Approximate values: calculated results with some random noise added.

This section concerns substitutional S on Si site 6 of plane 4, with 4 Si nearest neighbors, in wide sample 8 of an amorphous Ti0.50Si0.50 contact to Si, whose ΔΦBn in approximate HSE06 (VASP, unrelaxed) is -0.48 eV.
Evaluating the interfacial segregation energy (Ge bulk reference) for tellurium replacing germanium or silicon at the interface between the Ge layer and the Si0.25Ge0.75(001) substrate (0.79×10¹⁴ atoms/cm²) (remark: the alloy is an ordered stand-in) with approximate DFT-r2SCAN gives 0.01 eV.
Here the vacancy formation energy for Au-vacancy-assisted migration of Au-site Mg in Au (gold) (No. 225, fcc) is given by approximate DFT-r2SCAN as about 0.5 eV.
Next is Ge on (110) Si with Pb substitution for either Ge or Si at the interface (0.8×10¹⁴ atoms/cm²), where approximate DFT-r2SCAN puts the interfacial segregation energy (Si bulk reference) at about 0.0 eV.
The approximate DFT-r2SCAN data give the energy of segregation to the interface from within Si0.5Ge0.5 for S in place of Ge or Si at the interface of Si0.5Ge0.5 on Si(111) (0.65×10¹⁴ per cm²) (remark: the alloy is an ordered stand-in) as about -0.16 eV.
The work of interfacial separation per unit area obtained with approximate r2SCAN+rVV10 for a film of tin(100) on platinum silicide (011) is about 1.84 J/m².
The approximate DFT-r2SCAN result for the highest saddle-point energy for solute jumps of Rh-vacancy-assisted migration of Rh-site Nb in Rh (rhodium) (No. 225, fcc) is 1.28 eV.
This section concerns the Zn3Fe/a-HfO2 interface (remark: a learned potential made the glass), whose work per unit area to separate the interface without relaxation in approximate DFT-r2SCAN is 0.8 J/m².
For a system consisting of the interface of AlAsP (P content 12.5%) with GaAsP (P content 25%) on a (001) GaAs substrate, the approximate HSE06 + spin-orbit coupling ΔEv (AlAs0.875P0.125 relative to GaAs0.75P0.25) is about -0.56 eV.
For the energy of segregation to the interface from within In0.5Al0.5As for interfacial S occupying As or P lattice sites in the In0.5Al0.5As/InP(001) heterostructure (1.43×10¹⁴ atoms/cm²), the approximate DFT-r2SCAN value is -0.04 eV.
Using approximate r2SCAN with HSE06 band edges, we find that the Schottky barrier height for electrons for a film of hafnium on CdZnTe2(110) (remark: this method failed a lab check: a barrier's change between two contacts on one III–V crystal; this method failed a lab check: a barrier's change between two nitrides or other such compounds on Si or Ge) is 0.4 eV.
In the case of orthorhombic BaAu2P4(001)/cubic zinc sulfide (110), the ΔEc (BaAu2P4 relative to ZnS) from approximate r2SCAN+rVV10 with HSE06 band edges is -1.48 eV.
If you need the migration barrier in all three dimensions for interstitial N (N_i) diffusion in ZnSe (zinc selenide) (No. 216, zinc-blende, 1+ charge state, unpaired electrons: 2) (remark: If the spin changes on the way, to 0 unpaired electrons, the barrier in r2SCAN could be as low as 0.99 eV; If the spin changes on the way, to 0 unpaired electrons, the barrier in HSE06 could be as low as 1.06 eV; In r2SCAN, in the smaller cell, this record's own spin lies at only 0.99 eV at the highest saddle of the path with 0 unpaired electrons), approximate DFT-HSE06 gives 1.2 eV.
